Neural-network predictions for known or invented materials

trigonal BiGaAg2O4 (P-3m1) by ML-r2SCAN → directionally averaged lattice thermal conductivity κl at 300 K for a monoisotopic composition (Peierls–Boltzmann equation, r2SCAN) 4.9 W/m·K
LaScO3/PbSn0.25Zr0.75O3 on KTa0.25Sb0.75O3(001) by an ML model of a dielectric-dependent hybrid+SOC (remark: this method failed a lab check) → valence band step from PbZr0.75Sn0.25O3 to LaScO3 -0.66 eV
triclinic Mo3Zn2CaO9F6 (P-1) by ML-r2SCANh → high-frequency relative permittivity 3.09
triclinic Cd4Mg8Se9S3 (P-1) by ML-r2SCAN → effective mass of electrons 0.226 m_e